ML estimates for possibly hypothetical materials (not calculations)

amorphous Al60Mg23Sb14B3 oxide
functional: ML-r2SCAN+rVV10
remark: a learned potential made the glass
modulus of elasticity in tension: 136 GPa

Si45N45H10 glass (density 3.013 g/cm³)
functional: ML-r2SCAN+rVV10
remark: a learned potential made the glass
modulus of elasticity in tension: 245 GPa

(Ta2O5)0.63(Ga2O3)0.2(Nb2O5)0.17 glass
functional: ML-r2SCAN+rVV10
remark: a learned potential made the glass
modulus of elasticity in tension: 84 GPa

(Lu2O3)0.67(La2O3)0.33 glass
functional: ML-r2SCAN+rVV10
remark: a learned potential made the glass
modulus of elasticity in tension: 100 GPa

amorphous Fe68W15Co11Si6
functional: ML-DFT-r2SCAN
remark: a learned potential made the glass; the modulus is about 15% above a fully relaxed glass's
modulus of elasticity in tension: 165 GPa

(Ga2O3)0.66(K2O)0.34 glass
functional: ML-r2SCAN+rVV10
remark: a learned potential made the glass
modulus of elasticity in tension: 56 GPa

Ta13W10C77 glass (at.%)
functional: ML-DFT-r2SCAN
remark: a learned potential made the glass; the modulus is about 15% above a fully relaxed glass's
modulus of elasticity in tension: 200 GPa

Fe44Co39Hf7B10 glass (at.%)
functional: ML-DFT-r2SCAN
remark: a learned potential made the glass; the modulus is about 15% above a fully relaxed glass's
modulus of elasticity in tension: 155 GPa

amorphous As26Nb74
functional: ML-r2SCAN+rVV10
remark: a learned potential made the glass
modulus of elasticity in tension: 141 GPa

Sn10Ge27Te63 glass (at.%)
functional: ML-r2SCAN+rVV10
remark: a learned potential made the glass
modulus of elasticity in tension: 24.2 GPa

Co74Zr19B7 glass (at.%)
functional: ML-DFT-r2SCAN
remark: a learned potential made the glass; the modulus is about 15% above a fully relaxed glass's
modulus of elasticity in tension: 136 GPa

amorphous Zr62Mo19W19
functional: ML-DFT-r2SCAN
remark: a learned potential made the glass; the modulus is about 15% above a fully relaxed glass's
modulus of elasticity in tension: 85 GPa

(Y2O3)0.905(SiO2)0.095 glass
functional: ML-r2SCAN+rVV10
remark: a learned potential made the glass
modulus of elasticity in tension: 111 GPa

amorphous Fe51Co24P20W5
functional: ML-DFT-r2SCAN
remark: a learned potential made the glass; the modulus is about 15% above a fully relaxed glass's
modulus of elasticity in tension: 158 GPa

Si0.87Ta0.13O0.927N0.759 glass
functional: ML-r2SCAN+rVV10
remark: a learned potential made the glass
modulus of elasticity in tension: 143 GPa

(SnO2)0.534(ZnO)0.33(Al2O3)0.136 glass
functional: ML-r2SCAN+rVV10
remark: a learned potential made the glass
modulus of elasticity in tension: 127 GPa